Output of a DFT surrogate for known or invented materials

Compound & Symmetry & Case & Theory & Remark & Result \\
\hline
ZnTe & F-43m & Te and Zn on each other's sites, charge: 0 & ML-r²SCAN+rVV10 & - & antisite pair formation energy (nearby sites) 5.85 eV \\
amorphous GeSiON (35.4 at.% Ge, 3.1 at.% Si, 30.8 at.% O and 30.8 at.% N) & - & - & ML-r²SCAN+rVV10 & a learned potential made the glass & formation energy -1.01 eV per atom \\
tetragonal Al1 La1 Na2 S4 & #121 & V_S & ML-r²SCAN with HSE06 band edges & further charges may be stable & acceptor ionization energy (0/-1) 3.39 eV \\
orthorhombic As1 Cu1 S4 Sn1 & #74 & at a temperature of 300 K & ML-r2SCAN & - & lattice thermal conductivity without isotope scattering 2.07 W m⁻¹ K⁻¹ \\
triclinic Ga3 N3 O1 Zn1 & #1 & In_Zn & ML-HSE06 & further charges may be stable & (+1/0) donor level above the valence band 2.63 eV \\
Y8NbCu8Sn7S24 & P1 & - & ML-r²SCAN+D4 & - & predicted E_g 0.53 eV \\
triclinic Ba2 O7 Ta2 & #2 & (100) facet, from the bulk band edges & ML-r2SCAN & - & IP 6.11 eV \\
RbKAgNbS4 & C2/c & - & ML-r²SCAN+rVV10 & - & predicted E_g 2.29 eV \\
cubic Ru1 Se2 & #205 & Cu_Se, under the most favorable growth conditions for the defect & ML-r²SCAN with HSE06 band edges & further charges may be stable & E_form (E_F at midgap) 2.13 eV \\
triclinic Cl1 Hg1 I2 & #1 & - & ML-HSE06 & - & predicted E_g 2.21 eV \\
ScNi7Sn4Rh16Au & C2/m & (100) surface & ML-r2SCAN & - & surface energy per unit area 1.85 J/m² \\
monoclinic Ba3 Si2 Zn4 & #12 & (100) facet & ML-r²SCAN+rVV10 & - & surface energy per unit area 0.80 J/m² \\
monoclinic As1 Li2 S4 Sc1 & #10 & - & ML-r2SCAN & - & predicted E_g 1.49 eV \\
ZrTe & P4/nmm & - & ML-r2SCAN & - & predicted E_g 0.00 eV \\
triclinic Cd3 Na2 S6 & #1 & (21-3) facet & ML-r²SCAN+rVV10 & - & IP 4.91 eV \\
Os on a F-terminated diamond(111) substrate & - & - & ML-r2SCAN & - & interfacial energy σ -1.82 J/m² \\